compound & functional & remark & electron barrier from the first layer into the second [eV] \\
\hline
interface of β-Al$_{1.5}$In$_{0.25}$Ga$_{0.25}$O$_{3}$ with β-AlIn$_{0.25}$Ga$_{0.75}$O$_{3}$ (substrate: β-Al$_{0.5}$Ga$_{1.5}$O$_{3}$(010)) & an ML model of a dielectric-dependent hybrid with spin–orbit coupling & this method failed a lab check & -0.37 \\
interface of β-Al$_{0.25}$In$_{0.25}$Ga$_{1.5}$O$_{3}$ with β-Al$_{0.75}$Ga$_{1.25}$O$_{3}$ (substrate: β-Al$_{0.5}$Ga$_{1.5}$O$_{3}$(010)) & an ML model of a dielectric-dependent hybrid with spin–orbit coupling & this method failed a lab check & 0.84 \\